These calculated values have been blurred a little, so none is exact.

Note on cubic Li2O(111)/rhombohedral Sb2Te3(0001): ΔEv (Li2O relative to Sb2Te3) with approximate r2SCAN+rVV10 with HSE06 band edges is -0.72 eV.
The ΔEc (AlSb relative to BP) obtained with approximate r2SCAN+rVV10 with HSE06 band edges for cubic AlSb(110)/cubic BP(110) is -0.12 eV.
Within the approximate HSE06 approximation, the metastable double acceptor level (1-/2-) below Ec for the H_{i}-C_{N} complex in w-AlN takes the value about 2.3 eV.
The approximate r2SCAN number for the vacancy–solute binding energy (positive values indicate attraction) of vacancy-assisted diffusion of substitutional silver on tantalum sites in Ta (Im-3m, cubic, bcc) is 0.2 eV.
The work of separation that approximate r2SCAN+rVV10 assigns to hexagonal CdSe(11-20) grown on cubic BeS(110) is 0.11 J m-2.
For the F_{i}-In_{Ge} complex in diamond-cubic Ge (Fd-3m, cubic), we find the approximate HSE06 binding energy Eb (> 0 is attractive) for neutral defects to be 1.00 eV.
Modelling O in place of As at the interface of AlAs on GaAs(001) (1.56×10¹⁴ per cm²) (remark: a nearly equal site gives another shift) with approximate HSE06, one finds that the band offset shift (AlAs − GaAs) is 0.04 eV.
Within the approximate r2SCAN+rVV10 approximation, the work of separation for tetragonal Ir3Si(001) grown on cubic CoSi2(110) takes the value about 4.50 J m-2.
This section concerns Ga on Sn's site next to Ga on Sn's site in alpha-SnO (P4/nmm), whose transition level (2+/0) below Ec in approximate HSE06 is about 1.06 eV.
The intergranular segregation free energy that approximate r2SCAN assigns to a solid solution of potassium in gold at a temperature of 650 K is -0.88 eV.
According to approximate r2SCAN, the upper bound for the barrier height of long-range 3-D migration for carbon hopping between interstitial positions in Y2O3 (Ia-3, cubic, bixbyite, -2 charge state) equals 2.01 eV.
For the InAs/GaSb(001) heterojunction, the ΔEv (InAs relative to GaSb) expected from approximate HSE06 is -0.4 eV.
The approximate r2SCAN result for the minimum computed energy of the pair at 5.67 Å relative to the pair at its shortest separation (total charge -2) of the V_{Ga}-Sn_{Ga} complex in ZB GaAs (remark: Sn_Ga–v_Ga can rearrange into a lower defect) is 0.17 eV.
